formula, space group, case, functional, remark, IP [eV]
SrGa₂P₄O₁₄, #2, "(001) surface plane, from the bulk band edges", ML-HSE06, -, 8.18
Ti₆Ba₃O₁₂N₂, #147, "(0001) surface plane, from the bulk band edges", ML-r²SCAN, -, 4.25
Sm2O2(CN2), P-3m1, "(10-12) surface, from the bulk band edges", ML-HSE06, 4f levels left out, 6.22
Al3AsSe2S, Pmn21, "(010) surface, from the bulk band edges", ML-r2SCAN+rVV10, -, 6.29
Ba₆CaGaSbPtO₁₀, #2, "(011) surface plane, from the bulk band edges", ML-r²SCAN, -, 2.83
ZnMnP2O7, P21/c, "(010) surface, from the bulk band edges", ML-HSE06, -, 7.22
Mo₃Li₄O₈, #5, "(110) surface plane, from the bulk band edges", ML-HSE06, -, 4.79
PN₂, #33, "(010) surface plane, from the bulk band edges", ML-r2SCAN+rVV10, -, 7.80
CaS, #221, "(211) surface plane, from the bulk band edges", ML-HSE06, -, 4.79
InCl₂F, #71, "(010) surface plane, from the bulk band edges", ML-r²SCAN, -, 8.72
ZrSrSi₂O₇, #14, "(302̄) surface plane, from the bulk band edges", ML-r²SCAN, -, 7.50
C13H17N3O, Cc, "(11-1) surface, from the bulk band edges", ML-HSE06, -, 5.80
Gd5Ru2O12, C2/m, "(100) surface, from the bulk band edges", ML-r²SCAN, -, 3.29
Al₂GeS, #115, "(112) surface plane, from the bulk band edges", ML-r²SCAN, -, 5.15
NiO, #225, "(111) surface plane, from the bulk band edges", ML-HSE06, -, 6.09
InSb(P2O7)2, Pna21, "(120) surface, from the bulk band edges", ML-HSE06, -, 9.94
MnMg₄Te₄Ge, #82, "(110) surface plane, from the bulk band edges", ML-r2SCAN+rVV10, -, 5.43
LaAlTiO5, C2/c, "(11-1) surface, from the bulk band edges", ML-HSE06, -, 7.05
Sr₂FeAs₂O₈, #14, "(100) surface plane, from the bulk band edges", ML-HSE06, -, 4.91
Cu₂O₇Se₂, #32, "(110) surface plane, from the bulk band edges", ML-r2SCAN+rVV10, -, 6.87
C₁₅H₁₄O₇, #4, "(010) surface plane, from the bulk band edges", ML-r²SCAN, -, 5.78
GaN₂, #205, "(100) surface plane, from the bulk band edges", ML-HSE06, -, 5.47
ordered Ga₀.₂₅Al₀.₇₅As, #215, "(310) surface plane, from the bulk band edges", ML-r²SCAN, -, 5.37
Ca₃Si₂As₄, #14, "(010) surface plane, from the bulk band edges", ML-r²SCAN, -, 4.50
CuB₂O₄, #2, "(110) surface plane, from the bulk band edges", ML-r²SCAN, -, 7.29
TiMg₂Cl₄, #55, "(010) surface plane, from the bulk band edges", ML-HSE06, -, 4.68
spinel Cr₄InAgS₈, -, "(110) surface plane, from the bulk band edges", ML-r²SCAN, -, 5.75
Y6CrO12, R-3, "(01-12) surface, from the bulk band edges", ML-HSE06, -, 6.01
ZnPr₂BaS₅, #140, "(112) surface plane, from the bulk band edges", ML-HSE06, 4f levels left out, 5.87
Bi₂O₆Cr, #15, "(110) surface plane, from the bulk band edges", ML-HSE06, -, 6.74
ZnCu₂Cl₄, #121, "(001) surface plane, from the bulk band edges", ML-HSE06, -, 6.40
Pd₂FeNa₃O₆, #2, "(011) surface plane, from the bulk band edges", ML-HSE06, -, 4.93